Predictions of a model fitted to DFT for possibly hypothetical materials (not simulated directly).

ML-r2SCAN meta-GGA gives intermetallic Hf4RhHg [P4/mmm] an enthalpy of formation of -0.40 eV atom⁻¹.

ML-r2SCAN meta-GGA gives La2MgP2 [P4/mbm] an enthalpy of formation of -1.34 eV atom⁻¹.

ML-r²SCAN+rVV10 predicts that LiAg2VS4 (lithium silver vanadium sulfide) [I-4] has an enthalpy of formation of -0.71 eV atom⁻¹.

ML-r2SCAN meta-GGA predicts that intermetallic SrScV7Zn10 [C2] has an enthalpy of formation of -0.11 eV atom⁻¹.